Surrogate-model predictions

β-Ga2O3 (C2/m), Na on Ga's site next to Si on O's site / ML-predicted HSE06 / binding energy (positive if they attract) (Na_Ga(-2) + Si_O(+1) → Na_Ga–Si_O(-1)): 1.6 eV
beta-trisilicon tetranitride, Li–Be defect pair (Li_Si–Be_Si) / surrogate HSE06 / binding energy (positive if they attract) (Fermi level at mid-gap): -1.85 eV
α-quartz silicon(IV) oxide (P3₂21, #154), Cu–vacancy defect pair (Cuᵢ–V_Si) / ML-estimated HSE06 / binding energy (positive if they attract) (Fermi level at the valence band's top): 1.34 eV
zinc blende SiGe (F4̄3m, #216), Pt–N defect pair (Pt_Ge–N_Si), ordered alloy phase / surrogate HSE06 / binding energy (positive if they attract) (between neutral defects): 1.11 eV
gallium(III) antimonide-I, Cu–C defect pair (Cuᵢ–C_Sb) / surrogate HSE06 / binding energy (positive if they attract) (C_Sb(-1) + Cu_i(+1) → C_Sb–Cu_i(0)): 0.38 eV
monoclinic indium gallium zinc oxide (P2/m, #10), Co–F defect pair (Coᵢ–F_O), ordered alloy phase / ML-estimated HSE06 / binding energy (positive if they attract) (F_O(+1) + Co_i(+1) → F_O–Co_i(+2)): -0.25 eV
monoclinic hafnium(IV) oxide (P2₁/c, #14), Na–Sc defect pair (Naᵢ–Sc_Hf) / ML-predicted HSE06 / binding energy (positive if they attract) (Sc_Hf(-1) + Na_i(0) → Sc_Hf–Na_i(-1)): 0.35 eV
zinc-blende GaAs (F-43m), Ga on As's site next to Y on Ga's site / surrogate HSE06 / binding energy (positive if they attract) (Ga_As(0) + Y_Ga(0) → Ga_As–Y_Ga(0)): 0.33 eV
cubic diamond (carbon), Cu–B defect pair (Cuᵢ–B_C) / ML-predicted HSE06 / binding energy (positive if they attract) (Fermi level at mid-gap): 1.64 eV
4H-carborundum, Sc–Bi defect pair (Sc_Si–Bi_Si) / ML-HSE06 / binding energy (positive if they attract) (Fermi level at the valence band's top): 0.1 eV
cubic indium monophosphide (F4̄3m, #216), Cr–C defect pair (Crᵢ–C_P) / ML-predicted HSE06 / binding energy (positive if they attract) (C_P(-1) + Cr_i(+1) → C_P–Cr_i(0)): 0.66 eV
zircon-type ZrSiO₄, Si–Ca defect pair (Si_Zr–Ca_Si) / ML-estimated HSE06 / binding energy (positive if they attract) (Fermi level at mid-gap): 1.14 eV
cubic cadmium(II) telluride, F–Br defect pair (Fᵢ–Br_Te) / surrogate HSE06 / binding energy (positive if they attract) (Br_Te(+1) + F_i(-1) → Br_Te–F_i(0)): 0.59 eV
wurtzite ZnO (P63mc), Br on O's site next to Ti on Zn's site / surrogate HSE06 / binding energy (positive if they attract) (Fermi level at mid-gap): -1.17 eV
CuAu-type InGaAs₂, F–Si defect pair (Fᵢ–Si_In), ordered alloy phase / ML-estimated HSE06 / binding energy (positive if they attract) (Fermi level at mid-gap): 0.46 eV
2H-MoS2 (P63/mmc), Sn on Mo's site next to interstitial Fe / surrogate HSE06 / binding energy (positive if they attract) (Fermi level at the valence band's top): 0.96 eV
wurtzite aluminium nitride, N–Be defect pair (Nᵢ–Beᵢ) / ML-estimated HSE06 / binding energy (positive if they attract) (Be_i(+2) + N_i(0) → Be_i–N_i(+2)): 1 eV
wurtzite gallium mononitride, H–Sr defect pair (Hᵢ–Sr_Ga) / ML-estimated HSE06 / binding energy (positive if they attract) (Sr_Ga(-1) + H_i(+1) → Sr_Ga–H_i(0)): 1.46 eV
θ-aluminum(III) oxide (C2/m, #12), Ta–Si defect pair (Ta_Al–Si_Al) / ML-HSE06 / binding energy (positive if they attract) (Si_Al(+1) + Ta_Al(0) → Si_Al–Ta_Al(+1)): 0.26 eV
hexagonal lanthanum sesquioxide, N–In defect pair (N_O–In_La) / estimated HSE06 / binding energy (positive if they attract) (In_La(0) + N_O(+3) → In_La–N_O(+3)): 1.06 eV
diamond cubic Si (Fd-3m), N on Si's site next to Sc on Si's site / estimated HSE06 / binding energy (positive if they attract) (between neutral defects): 2.26 eV
HfZrO4 (Pc), Al on Hf's site next to interstitial Co, an ordered alloy / surrogate HSE06 / binding energy (positive if they attract) (Al_Hf(0) + Co_i(+3) → Al_Hf–Co_i(+3)): 1.61 eV
2H-WS2 (P63/mmc), Ge on W's site next to interstitial Li / ML-estimated HSE06 / binding energy (positive if they attract) (Ge_W(-2) + Li_i(+1) → Ge_W–Li_i(-1)): 1.15 eV
cubic scandium sesquioxide (Ia3̄, #206), vacancy–Ag defect pair (V_Sc–Ag_Sc) / ML-predicted HSE06 / binding energy (positive if they attract) (Ag_Sc(0) + v_Sc(0) → Ag_Sc–v_Sc(0)): 1.24 eV
orthorhombic disilicon dinitride oxide (Cmc2₁, #36), H–Cl defect pair (Hᵢ–Clᵢ) / ML-predicted HSE06 / binding energy (positive if they attract) (Cl_i(0) + H_i(+1) → Cl_i–H_i(+1)): 0.8 eV
α-tin(II) oxide (P4/nmm, #129), vacancy–Si defect pair (V_O–Si_O) / surrogate HSE06 / binding energy (positive if they attract) (Si_O(+4) + v_O(0) → Si_O–v_O(+4)): 1.08 eV
zinc blende aluminium arsenide, Te–In defect pair (Te_As–In_Al) / ML-predicted HSE06 / binding energy (positive if they attract) (between neutral defects): 0.04 eV
ceria (ceric oxide), Zr–Sn defect pair (Zr_Ce–Sn_Ce) / estimated HSE06 / binding energy (positive if they attract) (Sn_Ce(0) + Zr_Ce(+1) → Sn_Ce–Zr_Ce(+1)): 0.31 eV
bixbyite diindium trioxide, Mo–Ca defect pair (Mo_In–Ca_In) / estimated HSE06 / binding energy (positive if they attract) (between neutral defects): 2.67 eV
rutile tin(IV) oxide, Be–Zn defect pair (Beᵢ–Zn_Sn) / ML-HSE06 / binding energy (positive if they attract) (Zn_Sn(-2) + Be_i(+2) → Zn_Sn–Be_i(0)): 2.67 eV
anatase titanium(IV) oxide (I4₁/amd, #141), Mn–Re defect pair (Mnᵢ–Re_Ti) / ML-predicted HSE06 / binding energy (positive if they attract) (Re_Ti(0) + Mn_i(0) → Re_Ti–Mn_i(0)): 0.53 eV
cubic calcium difluoride, Mg–Ba defect pair (Mg_Ca–Ba_Ca) / ML-estimated HSE06 / binding energy (positive if they attract) (Ba_Ca(+1) + Mg_Ca(0) → Ba_Ca–Mg_Ca(+1)): 0.52 eV